Q: What does ML-r2SCAN meta-GGA give for Zr2Pd9Mg (No. 123)?
A: The states at the Fermi level is 0.395 per eV per atom.